crystal, symmetry, system, theory, result
Rb2CdFe3Se6, Cmcm, at 300 K, ML-r²SCAN+rVV10, lattice thermal conductivity without isotope scattering 0.65 W/mK
PbMn₂O₄, "I4₁/amd, No. 141", at T = 300 K, ML-r²SCAN+U, lattice thermal conductivity without isotope scattering 3.4 W/mK
MoAl₄C₂O₁₀, "P2₁/c, No. 14", at T = 300 K, ML-r²SCAN+U, lattice thermal conductivity without isotope scattering 19.4 W/mK
SiSn₃Os₈S₁₂, "R3̄, No. 148", temperature: 300, ML-r²SCAN, "κ_L (avg., isotopically pure, 300 K, r2SCAN-BTE) 2.94 W/mK"
K₂TiSe₃, "Cmc2₁, No. 36", at T = 300 K, ML-r²SCAN, lattice thermal conductivity without isotope scattering 0.62 W/mK
YAlCO, P63mc, at 300 K, ML-r²SCAN, lattice thermal conductivity without isotope scattering 20.7 W/mK
Y₆ScMnGa₃S₁₆, "P3, No. 143", at T = 300 K, ML-r²SCAN, lattice thermal conductivity without isotope scattering 1.36 W/mK
LiV₃Co₂Sb₄Te₂, "R3̄, No. 148", temperature: 300, ML-r²SCAN, "κ_L (avg., isotopically pure, 300 K, r2SCAN-BTE) 3.4 W/mK"
FeGeS, P21/c, at 300 K, ML-r²SCAN, lattice thermal conductivity without isotope scattering 20.1 W/mK
SrTi₃(PO₄)₃, "Imma, No. 74", at T = 300 K, ML-r²SCAN+U, lattice thermal conductivity without isotope scattering 4.1 W/mK
CsBaP3, C2/m, at 300 K, ML-r²SCAN+rVV10, lattice thermal conductivity without isotope scattering 0.74 W/mK
Ag₆SeS₂, "P4₁2₁2, No. 92", temperature: 300, ML-r²SCAN, "κ_L (avg., isotopically pure, 300 K, r2SCAN-BTE) 0.40 W/mK"
La3AlTe6, Pm, at 300 K, ML-r²SCAN, lattice thermal conductivity without isotope scattering 1.12 W/mK
HgAlAsS, "R3m, No. 160", -, ML-r²SCAN, "κ_L (avg., isotopically pure, 300 K, r2SCAN-BTE) 3.09 W/mK"
Mg₅Zn₃Cd₂I₁₂Br₈, "P1̄, No. 2", -, ML-r²SCAN, "κ_L (avg., isotopically pure, 300 K, r2SCAN-BTE) 0.40 W/mK"
C9H24CoNP2S, P-1, at 300 K, ML-r²SCAN, lattice thermal conductivity without isotope scattering 1.60 W/mK
BaSr₂Te₃, "P3̄m1, No. 164", at T = 300 K, ML-r²SCAN+rVV10, lattice thermal conductivity without isotope scattering 6.3 W/mK
C₆H₈Cl₂N₄O₈, "P2₁/c, No. 14", -, ML-r²SCAN+rVV10, "κ_L (avg., isotopically pure, 300 K, r2SCAN-BTE) 1.56 W/mK"
Cs₂NaAlF₆, "Fm3̄m, No. 225", -, ML-r²SCAN, "κ_L (avg., isotopically pure, 300 K, r2SCAN-BTE) 2.11 W/mK"
In₃GdN₄, "Cm, No. 8", -, ML-r²SCAN, "κ_L (avg., isotopically pure, 300 K, r2SCAN-BTE) 42 W/mK"
CsIF₈, "P4/nmm, No. 129", at T = 300 K, ML-r²SCAN, lattice thermal conductivity without isotope scattering 0.56 W/mK
BaSiTeO₆, "P6̄c2, No. 188", at T = 300 K, ML-r²SCAN, lattice thermal conductivity without isotope scattering 11.2 W/mK
Ba2CeSbO6, C2/m, at 300 K, ML-r²SCAN+U, lattice thermal conductivity without isotope scattering 1.63 W/mK
CuAuS4, P2/c, at 300 K, ML-r²SCAN, lattice thermal conductivity without isotope scattering 6.8 W/mK